# A fitted model's guesses

NiTi<sub>2</sub>Sr<sub>3</sub>O<sub>9</sub> [C2/m]
functional: ML-r2SCAN+U and HSE06
high-frequency dielectric constant ε<sub>∞</sub>: 6.58

GaB3O6 [Pmma]
functional: ML-HSE06, on the structure from r2SCAN
high-frequency dielectric constant ε<sub>∞</sub>: 2.84

Cs6Cd6Te11 [I4/mmm]
functional: ML-DFT-r2SCAN
high-frequency dielectric constant ε<sub>∞</sub> (r2SCAN): 5.91

Mo2SmCsO8 [I-42m]
functional: ML-DFT-HSE06
high-frequency dielectric constant ε<sub>∞</sub>: 3.17

Cd3HgS4 [I-42m]
functional: ML-DFT-HSE06
high-frequency dielectric constant ε<sub>∞</sub>: 5.70

ZnSO<sub>4</sub> (anhydrous zinc sulfate) [P-1]
functional: ML-r2SCAN and r2SCAN+rVV10
high-frequency dielectric constant ε<sub>∞</sub>: 2.77

CdAsS [P-1]
functional: ML-DFT-HSE06
high-frequency dielectric constant ε<sub>∞</sub>: 7.86

Mo<sub>3</sub>Co<sub>2</sub>Ga<sub>6</sub>CrO<sub>18</sub> [P-1]
functional: ML-DFT-HSE06
high-frequency dielectric constant ε<sub>∞</sub>: 4.79